Surrogate-model predictions

formula, functional, remark, work of separation W_sep [J/m²]
InGaN2(010) [Pmc21] [wurtzite (10-10)]/MgAl2O4(111) [Fd-3m], estimated r2SCAN+rVV10, -, 2.68
PbTe(100) [Fm-3m]/GaSe(0001) [P63/mmc], estimated r2SCAN+rVV10, -, 0.28
P63/mmc Nb2AlC(0001) on F-43m SiC(110), estimated r2SCAN+rVV10, this method failed a lab check: work of separation, 4.38
ZrO2(110) [Fm-3m]/HfO2(100) [P42/nmc], estimated r2SCAN+rVV10, -, 3.49
FeCo(110) [Pm-3m]/K2PdCl4(001) [P4/mmm], estimated r2SCAN+rVV10, this method failed a lab check: work of separation, 0.31
Au(100) [Fm-3m]/Ti5Si4(001) [P41212], estimated r2SCAN+rVV10, -, 3.51
DyH2(111) [Fm-3m]/ZnS(111)A [F-43m], estimated r2SCAN+rVV10, this method failed a lab check: work of separation, 1.27
TaSi2(0001) [P6422]/CoGa(110) [Pm-3m], estimated r2SCAN+rVV10, -, 3.76